Neural-network predictions for real and hypothetical materials (not simulated directly):

junction between Al<sub>0.5</sub>Ga<sub>0.5</sub>As<sub>0.5</sub>P<sub>0.5</sub> and AlAsP (P fraction 0.3125) on a (001) InAs<sub>0.0625</sub>P<sub>0.9375</sub> substrate by ML-HSE06 + spin-orbit coupling (remark: this method failed a lab check) => conduction band offset (AlAs<sub>0.6875</sub>P<sub>0.3125</sub> relative to Al<sub>0.5</sub>Ga<sub>0.5</sub>As<sub>0.5</sub>P<sub>0.5</sub>) -0.06 eV
V9InSn2 (space group P4/mmm), (101) surface by ML-r2SCAN => surface energy 1.93 J/m^2
LaPd2In (space group Pmma) by ML-r2SCAN => Drude plasma energy ħΩ_p 3.92 eV
C2/c ZnSiO3(110) on Pbcn CaB2O4(001) by ML-r2SCAN+rVV10 with HSE06 band edges => valence band offset (ZnSiO<sub>3</sub> relative to CaB<sub>2</sub>O<sub>4</sub>) -0.46 eV
BaSrGe<sub>3</sub> (space group Cmmm), (150) surface by ML-r2SCAN => surface energy 0.52 J/m^2
Zn<sub>2</sub>GaPN<sub>4</sub> (space group Pmn2<sub>1</sub>) by ML-HSE06 => estimated energy gap 3.70 eV
HgZnSeS (space group R3m), (02-21) surface by ML-r2SCAN => surface energy 0.38 J/m^2
Li<sub>8</sub>La<sub>2</sub>ZnAgGe<sub>3</sub> (space group Ibam) by ML-r2SCAN => Drude plasma energy ħΩ_p 2.50 eV
Tl<sub>4</sub>Cu<sub>3</sub>Se<sub>3</sub>S<sub>9</sub>O<sub>3</sub> (space group Cc) by ML-r2SCAN => ion-clamped dielectric constant (r²SCAN) 7.28
BaCoO<sub>3</sub> (space group Cmcm), neutral V<sub>Co</sub> center, Co-rich chemical potentials by ML-r2SCAN => defect formation enthalpy ΔH<sub>f</sub> 4.84 eV
ScOs<sub>6</sub>Se<sub>8</sub> (space group R-3), neutral V<sub>Se</sub> center, Se-rich chemical potentials by ML-r2SCAN => defect formation enthalpy ΔH<sub>f</sub> 2.90 eV
junction between Sr<sub>0.5</sub>Ca<sub>0.5</sub>SnO<sub>3</sub> and SrTiO<sub>3</sub> on a (001) Sr<sub>0.5</sub>Pb<sub>0.5</sub>ZrO<sub>3</sub> substrate by an ML model of a dielectric-dependent hybrid + spin-orbit coupling (remark: this method failed a lab check) => conduction band offset (SrTiO<sub>3</sub> relative to Sr<sub>0.5</sub>Ca<sub>0.5</sub>SnO<sub>3</sub>) -0.01 eV
Cs<sub>2</sub>Zn<sub>3</sub>GeAs<sub>4</sub> (space group Pm) by ML-r2SCAN+rVV10 => Drude plasma energy ħΩ_p 0.66 eV
Ca2Ge3O8 (space group C2/m), (31-1) surface by ML-r2SCAN => ionization potential 6.78 eV
a-Si-Ti-Ge-O (cation ratio Si:Ti:Ge = 36:34:30) by ML-r2SCAN (remark: a learned potential made the glass) => zero-frequency dielectric constant 7.6
La<sub>2</sub>CdN (space group R3m) by ML-r2SCAN+rVV10 => Drude plasma energy ħΩ_p 2.76 eV